Surrogate-model predictions

compound, space group, system, functional, result
monoclinic HfO2, -, "barium replacing a hafnium atom paired with an extra, interstitial iron atom", ML-predicted HSE06, binding energy of the complex formed via Ba_Hf(-2) + Fe_i(+2) → Ba_Hf–Fe_i(0) 1.51 eV
zinc-blende GaAs, -, nearest-neighbor pair of P at a Ga site and Na substituting for Ga, ML-estimated HSE06, binding energy of the neutral pair 2.73 eV
hexagonal GaN, -, interstitial Ga next to interstitial Ga, surrogate HSE06, charge-neutral pair binding energy 1.37 eV
molybdenite (MoS2), P63/mmc, nearest-neighbour pair of Zr occupying one Mo site and Sc substituting for Mo, ML-estimated HSE06, binding energy at E_F = the valence band's top 0.01 eV
silicon, -, Pt at a Si site paired with a N interstitial, estimated HSE06, energy released by the reaction Pt_Si(0) + N_i(0) → Pt_Si–N_i(0) 1.47 eV
wurtzite OZn, -, Cu substitutional on Zn neighboring vanadium in an interstitial position, surrogate HSE, binding energy (positive if they attract) (Cu_Zn(0) + vanadium_i(+3) → Cu_Zn–vanadium_i(+3)) 0.46 eV
HfSiO4, I41/amd, vacant Hf site beside Ga replacing a Hf atom, surrogate HSE06, stabilization energy of the pair in Ga_Hf(-1) + v_Hf(-4) → Ga_Hf–v_Hf(-5) -1 eV
C, Fd-3m, first-neighbour pair formed by N occupying one C site and the Na interstitial, surrogate HSE06, pair binding energy at total charge +2 -1.13 eV
rutile TiO2, -, Si occupying one Ti site immediately neighbouring La occupying one Ti site, ML-predicted HSE06, binding energy for La_Ti(0) + Si_Ti(0) → La_Ti–Si_Ti(0) 0.4 eV
wurtzite AlN, -, nearest-neighbor pair of the Al vacancy and C at an Al site, ML-estimated HSE06, pair binding energy at total charge 0 2.06 eV
wurtzite BeO, -, N on O's site next to Te on O's site, ML-predicted HSE06, binding energy (positive if they attract) (Fermi level at the valence band's top) 0.18 eV
θ-Al2O3, -, nearest-neighbour pair of S occupying one O site and the Zn_Al substitutional defect, ML-HSE06, binding energy (positive if they attract) (S_O(+2) + Zn_Al(+1) → S_O–Zn_Al(+3)) 2.42 eV
β-Ga2O3, -, Y substituting for Ga directly beside a vacant O site, surrogate HSE06, neutral-state association energy -0.02 eV
monoclinic ZrO2, P21/c, substitutional Cl on the O site and Nb on the Zr sublattice on neighbouring sites, estimated HSE06, binding energy (positive if they attract) (Cl_O(0) + Nb_Zr(-1) → Cl_O–Nb_Zr(-1)) 0.57 eV
bixbyite In2O3, Ia-3, nearest-neighbor pair of a V_In vacancy and sulfur on the oxygen site, ML-estimated HSE06, binding energy (Fermi level at the conduction band's bottom) 2.1 eV
bulk hexagonal BN, -, first-neighbour pair formed by substitutional Cl on the N site and Na at an interstitial site, ML-estimated HSE06, energy gain upon Cl_N(+2) + Na_i(+1) → Cl_N–Na_i(+3) -1.71 eV